Predictions of a model fitted to DFT for possibly hypothetical materials.

Ca2ZrWO6 [P2_1/c] / ML-r2SCAN+U and HSE06 / high-frequency dielectric constant 4.8
crystalline MoTiC2 deposited on SiO2 / ML-r2SCAN meta-GGA (remark: a learned potential made the glass) / unrelaxed work of adhesion 0.6 J m⁻²
NaTlCaLu4O8 [P2/c], lutetium-site cerium / ML-r2SCAN with HSE06 band edges (remark: further charges may be stable) / (0/-) thermodynamic transition level above the valence band edge 3.4 eV
BaLaCuCoO5 [P4mm] / ML-HSE06 hybrid DFT / estimated band gap 2.2 eV
LaTaO4 (100) deposited on RuSi (110) / ML-r2SCAN+rVV10 with HSE06 band edges / ΔEv (film relative to the substrate) -3.8 eV
Ti3Ni3Sn2 [Pmm2] / ML-r2SCAN meta-GGA / E_form -0.4 eV/atom
TiScCo3Ga [P3m1] / ML-r2SCAN meta-GGA / shear modulus of elasticity 81 GPa
KEu(SeO4)2 [P-1], potassium-site iridium / an ML model of the study of a defect (r2SCAN, against HSE06's band edges) (remark: further charges may be stable) / energy of formation of the defect with the Fermi energy at the gap centre, in the growth limit that favours it 3.2 eV
CaYCu4Ni2Ag4 [P4/mmm] / ML-r2SCAN meta-GGA / shear modulus of elasticity 36 GPa
La3Ti2O7 [Fmmm] / ML-r2SCAN+U / shear modulus of elasticity 68 GPa
amorphous As70Sc30 oxynitride with 9% N / ML-HSE06 hybrid DFT (remark: a learned potential made the glass) / estimated Eg (with band tails) 4.1 eV
MnBe3ZnTe2Se2S [Cmc2_1] / ML-r2SCAN+rVV10 / estimated band gap 2.2 eV
Ca2V2O7(O2) [C2/c] / ML-r2SCAN and HSE06 / high-frequency dielectric constant 2.8
BaFe2Si2Pt2O10(1 1 0) surface [C2/c], from the bulk band edges / ML-r2SCAN+U / valence band maximum below the vacuum level 5.3 eV
LuLaO3 [R-3], Cl on O's site, in the growth that favours it most / ML-r2SCAN with HSE06 band edges (remark: further charges may be stable) / formation energy with the Fermi level at midgap 0.2 eV
KGeNbO5 [C2/c] / ML-r2SCAN meta-GGA / K0 86 GPa